Estimates from a network trained on simulations for possibly hypothetical materials

[ML-r²SCAN+rVV10] amorphous Te-Ga-Se (34 at.% Ga and 17 at.% Se, balance Te) (remark: a learned potential made the glass): density (d) = 5.21 g/cm3